At the ML-HSE level, Ba3SeO2 in #99 shows an electronic permittivity of 4.12.
According to ML-r²SCAN, CsBeCl3 in #37 has an electronic permittivity by r2SCAN of 2.56.
According to ML-r²SCAN, Li2TlPS4 in #121 has an electronic permittivity by r2SCAN of 5.34.
According to ML-r2SCAN and r2SCAN+rVV10, Ba5GeTe6 in #12 has an electronic permittivity of 6.59.
According to ML-r²SCAN, Pb2SnTeO6 in C2/c has an electronic permittivity by r2SCAN of 5.54.
According to ML-r2SCAN+U and HSE06, CdFe3Ni18Sn6O28 in #122 has an electronic permittivity of 5.41.
According to ML-HSE, FrRb2Br3F12 in #8 has an electronic permittivity of 2.28.
According to ML-HSE, Rb3ScBr6 in #14 has an electronic permittivity of 2.82.
According to ML-HSE, CuBe5O6 in #131 has an electronic permittivity of 3.33.
At the ML-r²SCAN level, BaCeV2O8 in #164 shows an electronic permittivity by r2SCAN of 3.92.
At the ML-HSE level, Sr2MnTiO6 in Fm-3m shows an electronic permittivity of 5.83.
At the ML-r2SCAN+U+rVV10 and HSE06 level, CsRb2MnBr5 in #140 shows an electronic permittivity of 2.80.
According to ML-r2SCAN and r2SCAN+rVV10, GeSnSe3 in #12 has an electronic permittivity of 9.0.
According to ML-HSE, Zn3SbP in #90 has an electronic permittivity of 15.1.
According to ML-HSE, MnGa2TeS3 in #1 has an electronic permittivity of 5.89.
According to ML-r2SCAN and r2SCAN+rVV10, K5(O2)Br3 in #15 has an electronic permittivity of 2.47.